Estimates, from a fitted model

compound | ML-estimated zero-frequency dielectric constant
Sr2CeEr2Si4O15: 9.7
Pb₁.₂Ba₀.₈ZnO₆H₆: 15.0
Ba₀.₃₇Sr₀.₆₃MnO₃: 38.8
Sc₂PtS₄: 15.3
CoSc2S4: 13.9
TaInSe₀.₀₃O₃.₉₇: 19.6
Pb₂Cs₃I₂Br₅: 16.1
SrGa3I11: 6.3
KI₀.₁₉Cl₀.₈₁: 4.89
ZnTi₂O₁₀V₂: 16.4
GaYCoO₄: 13.1
Ta₄Sr₂Ba₃Se₁₅: 30.1
CoDyO₄: 13.4
NbRbTe₂O₇: 33.9
ClH₃O₂₂Sb₆W₃: 20.5
PbTi0.25Sn0.75O3: 193
antimony pentafluoride (SbF₅): 4.89
W₅Mo₃Bi₃Na₃O₃₀: 28.8
Ca₂Na₄K₂O₅: 11.2
Ba₅As₂Ta₂O₁₅: 16.5
CuSr₂S₃: 11.3
aluminum vanadate (AlVO₄): 8.3
NdSi0.15Ti0.85TaO6: 41.2
Ba₃B₂O₆: 10.4
PtTi₂Ba₂Sr₂O₁₀: 25.3
Mo₁₀Rb₆O₃₃: 9.4
RbBC: 11.0
Ti₃Y₈Se₉S₉: 25.2
CuNb₂Ba₃O₉: 35.0
BaCe₀.₅₆Y₀.₄₄O₂.₉₂₅: 23.2
AgCu₂K₂F₇: 7.1
PbMnS₃: 32.3